Surrogate-model predictions

zircon-structured ZrSiO4 (101)/Sb (0001) interface by ML-r²SCAN+rVV10 (remark: this method failed a lab check: a work of adhesion's change between two substrates) => work of separation 0.42 J/m²
Pd7Se2 (001) (P2_1/c)/SiO2 (001) (P4_32_12) interface by ML-r²SCAN+rVV10 (remark: this method failed a lab check: work of separation) => work of separation 1.77 J/m²
TiSi2 (111) (C54 type)/Y (0001) interface by ML-r²SCAN+rVV10 (remark: this method has passed no lab check, and failed one on pairs that react) => work of separation 2.94 J/m²
V6Si5 (010) (Ibam)/BaSiO3 (001) (P2_12_12_1) interface by ML-r²SCAN+rVV10 (remark: this method failed a lab check: work of separation) => work of separation 0.67 J/m²
Fm-3m CaTe(100) on C2/m Ca3V2O8(100) by ML-r²SCAN+rVV10 => work of separation 0.57 J/m²
Pd (111) (Fm-3m)/Cu3NbS4 (110) (P-43m) interface by ML-r²SCAN+rVV10 (remark: this method failed a lab check: work of separation) => work of separation 1.5 J/m²
R-3m CaCN2(11-20) on Pnnm FeP2(101) by ML-r²SCAN+rVV10 => work of separation 0.87 J/m²
Sc-terminated aluminium diboride-structured ScB2 (11−21)/Pd (001) interface by ML-r²SCAN+rVV10 (remark: this method has passed no lab check, and failed one on pairs that react) => work of separation 3.87 J/m²
Mo3Si (100) (Pm-3n)/SrTe (100) (Fm-3m) interface by ML-r²SCAN+rVV10 (remark: this method failed a lab check: work of separation) => work of separation 1.4 J/m²
I-42d CuInTe2(103) on P63/mmc AgAlO2(10-10) by ML-r²SCAN+rVV10 => work of separation 0.5 J/m²
In2O3 (0001) (corundum type)/Cu (001) interface by ML-r²SCAN+rVV10 (remark: this method failed a lab check: a work of adhesion's change between two substrates) => work of separation 1.42 J/m²
Pt2B (10-10) (P6_3/mmc)/SrS (100) (Fm-3m) interface by ML-r²SCAN+rVV10 (remark: this method failed a lab check: work of separation) => work of separation 1.06 J/m²
Ta (100) (Im-3m)/HfGeO4 (001) (I4_1/a) interface by ML-r²SCAN+rVV10 (remark: this method failed a lab check: work of separation) => work of separation 2.87 J/m²
NbP (001) (I4_1md)/KNdTe2 (10-14) (R-3m) interface by ML-r²SCAN+rVV10 (remark: this method failed a lab check: work of separation) => work of separation 1.51 J/m²
Cd (10-11) (P6_3/mmc)/Nb2AlC (10-10) (P6_3/mmc) interface by ML-r²SCAN+rVV10 => work of separation 2.01 J/m²
Hf-terminated aluminium diboride-structured HfB2 (0001)/Ti (0001) interface by ML-r²SCAN+rVV10 (remark: this method has passed no lab check, and failed one on pairs that react) => work of separation 4.48 J/m²
Fm-3m Th(100) on Pnnm RuAs2(010) by ML-r²SCAN+rVV10 (remark: this method failed a lab check: work of separation) => work of separation 2.67 J/m²
F-43m AlAs(100) on I4/mmm Ba2SnO4(001) by ML-r²SCAN+rVV10 => work of separation 1.43 J/m²
HfSe3 (10-1) (P2_1/m)/InP (110) (F-43m) interface by ML-r²SCAN+rVV10 => work of separation 0.59 J/m²
WC (10-10) (P-6m2)/B6P (10-11) (R-3m) interface by ML-r²SCAN+rVV10 (remark: this method failed a lab check: work of separation) => work of separation 3.81 J/m²
ZrW2 (111) (Fd-3m)/HfH2 (101) (I4/mmm) interface by ML-r²SCAN+rVV10 => work of separation 4.03 J/m²
Pm-3m YPd3(110) on Pnnm OsSb2(010) by ML-r²SCAN+rVV10 (remark: this method failed a lab check: work of separation) => work of separation 2.51 J/m²
Zr3AlN (001) (Cmcm)/Au2O3 (100) (Fdd2) interface by ML-r²SCAN+rVV10 (remark: this method failed a lab check: work of separation) => work of separation 6.6 J/m²
Fm-3m LaMg3(100) on I41/amd Mo2N(001) by ML-r²SCAN+rVV10 => work of separation 2.45 J/m²
Sr-terminated orthorhombic perovskite-structured SrZrO3 (010)/Sn (100) interface by ML-r²SCAN+rVV10 (remark: this method failed a lab check: a work of adhesion's change between two substrates) => work of separation 0.73 J/m²
Ti2AlN (0001) (P6_3/mmc)/MgCN2 (01-12) (R-3m) interface by ML-r²SCAN+rVV10 (remark: this method failed a lab check: work of separation) => work of separation 1.44 J/m²
fluorite-structured BaF2 (111)/Re (0001) interface by ML-r²SCAN+rVV10 (remark: this method failed a lab check: a work of adhesion's change between two substrates) => work of separation 0.67 J/m²
Ni(001) on C(0001) (graphite structure) by ML-r²SCAN+rVV10 (remark: this method failed its lab check) => work of separation 0.63 J/m²
HfSiO4 (100) (I4_1/amd)/TbPO4 (100) (I4_1/amd) interface by ML-r²SCAN+rVV10 => work of separation 2.02 J/m²
FePt (001) (P4/mmm)/Ca3WO6 (001) (P2_1/c) interface by ML-r²SCAN+rVV10 (remark: this method failed a lab check: work of separation) => work of separation 1.45 J/m²
Im-3m W(100) on Fm-3m ZrB12(100) by ML-r²SCAN+rVV10 => work of separation 5.28 J/m²
aluminium diboride-structured MgB2 (10−11)/Re (0001) interface by ML-r²SCAN+rVV10 (remark: this method has passed no lab check, and failed one on pairs that react) => work of separation 4.13 J/m²